Estimates for ideal, clean interfaces

Calculations on P42/mnm MnO2(101) on Pmc21 AlInN2(010) [wurtzite (10-10)] with ML-estimated r²SCAN+rVV10 yield an ideal work of separation (W$_{sep}$) of 1.66 J/m^2.

Calculations on trigonal Cs$_2$PtC$_2$(10$\bar{1}$0)/trigonal CaZn$_2$P$_2$(10$\bar{1}$1) with ML-estimated r²SCAN+rVV10 yield an ideal work of separation (W$_{sep}$) of 0.28 J/m^2.

Calculations on I4/mmm In(110) on Immm V3B4(110) with ML-estimated r²SCAN+rVV10 yield an ideal work of separation (W$_{sep}$) of 2.24 J/m^2.

Calculations on Sr(111) on a Nb$_2$O$_5$(111) substrate with ML-estimated r²SCAN+rVV10 (remark: this method failed a lab check: a work of adhesion's change between two substrates) yield a separation work of 1.86 J/m^2.

Calculations on cubic Ba$_3$SnO(111)/cubic Nb$_3$Te(111) with ML-estimated r²SCAN+rVV10 yield an ideal work of separation (W$_{sep}$) of 2.23 J/m^2.

Calculations on cubic PdGa(100)/monoclinic TaAs$_2$(20$\bar{1}$) with ML-estimated r²SCAN+rVV10 yield an ideal work of separation (W$_{sep}$) of 1.84 J/m^2.

With ML-estimated r²SCAN+rVV10, we obtain for Fm-3m VN(100) on P4mm PbTiO3(100) (remark: this method failed a lab check: work of separation) an ideal work of separation (W$_{sep}$) of 2.46 J/m^2.

Calculations on cubic LaRh$_2$(100)/cubic ScAs(100) with ML-estimated r²SCAN+rVV10 yield an ideal work of separation (W$_{sep}$) of 2.44 J/m^2.

With ML-estimated r²SCAN+rVV10, we obtain for cubic Ca(100)/cubic TiPtGe(100) (remark: this method failed a lab check: work of separation) an ideal work of separation (W$_{sep}$) of 2.24 J/m^2.

With ML-estimated r²SCAN+rVV10, we obtain for orthorhombic Ir$_2$Si(100)/cubic AuZn(111) an ideal work of separation (W$_{sep}$) of 3.49 J/m^2.

Calculations on orthorhombic MoP$_2$(010)/cubic NbO(100) with ML-estimated r²SCAN+rVV10 yield an ideal work of separation (W$_{sep}$) of 2.53 J/m^2.

With ML-estimated r²SCAN+rVV10, we obtain for Sr(001) on an YVO$_4$(100) substrate (remark: this method failed a lab check: a work of adhesion's change between two substrates) a separation work of 1.1 J/m^2.

Calculations on hexagonal Nb$_5$N$_6$(10$\bar{1}$0)/cubic C(110) with ML-estimated r²SCAN+rVV10 (remark: this method failed a lab check: work of separation) yield an ideal work of separation (W$_{sep}$) of 4.48 J/m^2.

Calculations on rhombohedral Ni$_3$Se$_2$(10$\bar{1}$1)/monoclinic As$_2$Se$_3$(010) with ML-estimated r²SCAN+rVV10 (remark: this method failed a lab check: work of separation) yield an ideal work of separation (W$_{sep}$) of 0.51 J/m^2.

Calculations on cubic NiAl(110)/orthorhombic BaBr$_2$(001) with ML-estimated r²SCAN+rVV10 (remark: this method failed a lab check: work of separation) yield an ideal work of separation (W$_{sep}$) of 0.39 J/m^2.

Calculations on orthorhombic Ir$_2$Si(100)/tetragonal SnO(001) with ML-estimated r²SCAN+rVV10 (remark: this method failed a lab check: work of separation) yield an ideal work of separation (W$_{sep}$) of 2.08 J/m^2.

Calculations on Au(111) on a ZrSi$_2$(001) substrate with ML-estimated r²SCAN+rVV10 (remark: this method has passed no lab check, and failed one on pairs that react) yield a separation work of 2.52 J/m^2.

With ML-estimated r²SCAN+rVV10, we obtain for rhombohedral Bi(01$\bar{1}$5)/cubic BaF$_2$(111) (remark: this method failed a lab check: work of separation) an ideal work of separation (W$_{sep}$) of 0.21 J/m^2.

With ML-estimated r²SCAN+rVV10, we obtain for cubic HfB$_{12}$(110)/trigonal Ti$_2$O(0001) an ideal work of separation (W$_{sep}$) of 6.09 J/m^2.

With ML-estimated r²SCAN+rVV10, we obtain for tetragonal ZnF$_2$(101)/orthorhombic BeSiN$_2$(100) an ideal work of separation (W$_{sep}$) of 2.76 J/m^2.

Calculations on 4H SiC(0001)B/hexagonal AlN(0001)B with ML-estimated r²SCAN+rVV10 yield an ideal work of separation (W$_{sep}$) of 3.69 J/m^2.

Calculations on P63/mmc Tl(0001) on P6/mmm YCo5(10-10) with ML-estimated r²SCAN+rVV10 yield an ideal work of separation (W$_{sep}$) of 2.37 J/m^2.

With ML-estimated r²SCAN+rVV10, we obtain for monoclinic ZrTe$_3$(001)/rhombohedral RbTmS$_2$(10$\bar{1}$4) (remark: this method failed a lab check: work of separation) an ideal work of separation (W$_{sep}$) of 0.37 J/m^2.

Calculations on I4/mmm Pt2Si(100) on P63/mmc InSe(0001) with ML-estimated r²SCAN+rVV10 (remark: this method failed a lab check: work of separation) yield an ideal work of separation (W$_{sep}$) of 0.55 J/m^2.

With ML-estimated r²SCAN+rVV10, we obtain for Fd-3m ScNi2(110) on Pnma CaZrO3(001) (remark: this method failed a lab check: work of separation) an ideal work of separation (W$_{sep}$) of 2.07 J/m^2.

With ML-estimated r²SCAN+rVV10, we obtain for hexagonal NiSb(10$\bar{1}$0)/cubic BeSe(100) (remark: this method failed a lab check: work of separation) an ideal work of separation (W$_{sep}$) of 0.66 J/m^2.

With ML-estimated r²SCAN+rVV10, we obtain for tetragonal La$_2$BiO$_2$(101)/tetragonal Hf$_5$Te$_4$(110) an ideal work of separation (W$_{sep}$) of 1.14 J/m^2.

Calculations on cubic Ag(110)/trigonal BeF$_2$(10$\bar{1}$1) with ML-estimated r²SCAN+rVV10 (remark: this method failed a lab check: work of separation) yield an ideal work of separation (W$_{sep}$) of 0.52 J/m^2.

With ML-estimated r²SCAN+rVV10, we obtain for cubic FeNi$_3$(111)/cubic Li$_2$Se(111) (remark: this method failed a lab check: work of separation) an ideal work of separation (W$_{sep}$) of 0.76 J/m^2.

With ML-estimated r²SCAN+rVV10, we obtain for tetragonal MnPt(110)/orthorhombic TaB(111) an ideal work of separation (W$_{sep}$) of 3.98 J/m^2.

Calculations on hexagonal BN(0001)/orthorhombic InGaN$_2$(010) [wurtzite (10-10)] with ML-estimated r²SCAN+rVV10 yield an ideal work of separation (W$_{sep}$) of 0.61 J/m^2.

With ML-estimated r²SCAN+rVV10, we obtain for Immm Ti3B4(001) on Pa-3 ZnSe2(100) (remark: this method failed a lab check: work of separation) an ideal work of separation (W$_{sep}$) of 3.08 J/m^2.